Neural-network predictions for known or invented materials

Cu3NbS4(110) [P-43m] on top of ZnS(110) [F-43m] by ML-r2SCAN+rVV10 with HSE06 band edges -> barrier height for holes going from Cu3NbS4 to ZnS 0.8 eV
Ti (Im-3m), dilute Hf solute by ML-r2SCAN -> enthalpy of solution from the pure element 0.3 eV
K2TcBr4Cl2 (C2/m) by ML-r2SCAN+rVV10 -> hole mass 2.1 mₑ
orthorhombic ZrTi2N2 (Immm, orthorhombic), (105)-oriented surface by ML-r2SCAN -> WF 3.1 eV
a-Mg0.27S0.73 by ML-r2SCAN with HSE06's shift (remark: a learned potential made the glass; this method failed a lab check) -> predicted Tauc bandgap Eg 2.9 eV
Hf3Rh5 on top of AlN(0001) by ML-r2SCAN -> interfacial energy γ 2.3 J/m2
orthorhombic CaPd2Au5 (Pbam, orthorhombic) by ML-r2SCAN -> shear modulus 34 GPa
monoclinic Cs3Fe2WBr9Cl4 (Cc, monoclinic) by ML-r2SCAN+U+rVV10 -> hole mass 7 mₑ
In9B28C (P4/mmm) by ML-r2SCAN -> plasma energy ħω_p 3.9 eV
triclinic C39H31NO4S (P1, triclinic), (010)-oriented surface by ML-r2SCAN+rVV10 -> E_surf 0.1 J/m2
monoclinic LaGaBAs3 (C2, monoclinic), silicon substitutional on gallium by an ML model of the study of a defect (r2SCAN+rVV10, against HSE06's band edges) (remark: further charges may be stable) -> energy of formation of the defect with the Fermi energy at the gap centre, in the growth limit that favours it 0.7 eV
amorphous La46Al33Ta21 oxide by ML-r2SCAN with HSE06's shift (remark: a learned potential made the glass; this method failed a lab check) -> predicted Tauc bandgap Eg 5.3 eV
YMgAlSe4 (Imma), H on Se's site by ML-HSE06 (remark: further charges may be stable) -> ε(+/0) − Ev 1.3 eV
film of HfH2(112) [I4/mmm] on ZnSe(110) [F-43m] by ML-r2SCAN+rVV10 with HSE06 band edges (remark: this method failed a lab check) -> ΦBn 0.6 eV
rhombohedral PdTeSc2 (R-3m, rhombohedral) by ML-r2SCAN -> plasma energy ħω_p 3.1 eV
crystalline MoRuN2 on amorphous ZrO2 by ML-r2SCAN (remark: a learned potential made the glass; this method failed a lab check) -> effective workfunction Φ_eff 4.1 eV
single-layer GeSe/Cd(0001) by ML-r2SCAN+rVV10 -> unrelaxed work of separation W_sep 0.5 J/m2
orthorhombic Cs3PrW3N8 (Pmna, orthorhombic) by ML-r2SCAN -> average electron effective mass 0.8 mₑ
rhombohedral Cs4RbK3F8 (R-3m, rhombohedral) by ML-r2SCAN -> K0 28 GPa
tetragonal Fe3Cu4In (P4/mmm, tetragonal) by ML-r2SCAN -> shear modulus 47 GPa
Sr2Sn3 (P4/mbm) by ML-PBEsol -> K0 39 GPa
Pnnm OsAs2(010) on Pmn21 Te2SO7(010) by ML-r2SCAN+rVV10 (remark: this method failed a lab check) -> work of separation 0.2 J/m2
TaCaSn2 (Cmcm) by ML-r2SCAN -> formation energy from the elements -0.2 eV/atom
NiSi2 on top of CdSe(000-1) by ML-r2SCAN -> interfacial energy γ 0.9 J/m2
Pbcn FeAl3Si2(110) on P-4m2 Ga2AsP(100) [zincblende (110)] by ML-r2SCAN+rVV10 with HSE06 band edges (remark: this method failed a lab check) -> ΦBn 1.1 eV
Al0.6875Ga0.3125Sb/AlAs0.3125Sb0.6875 on InAs(110) by ML-HSE06 with spin–orbit coupling (remark: this method failed a lab check) -> barrier height for holes going from Al0.6875Ga0.3125Sb to AlAs0.3125Sb0.6875 0.3 eV
rhombohedral BaBeF (R-3m, rhombohedral) by ML-HSE06 -> predicted band-gap energy 0.0 eV
CdTe/Zn0.25Mg0.75Se0.0625Te0.9375 on ZnTe(001) by ML-HSE06 with spin–orbit coupling (remark: this method failed a lab check) -> barrier height for electrons going from CdTe to Zn0.25Mg0.75Se0.0625Te0.9375 0.8 eV
tetragonal K4O (I4_1/amd, tetragonal), (301)-oriented surface by ML-r2SCAN+rVV10 -> E_surf 0.1 J/m2
monoclinic Sr3Ga10TiO20 (C2/m, monoclinic), at a temperature of 300 K by ML-r2SCAN -> isotopically pure lattice thermal conductivity 2.1 W/m·K
monoclinic Ga4TiO8 (C2/m, monoclinic) by ML-r2SCAN -> static dielectric constant ε0 28
rhombohedral ScAl4N5 (R3m, rhombohedral) by ML-r2SCAN -> K0 197 GPa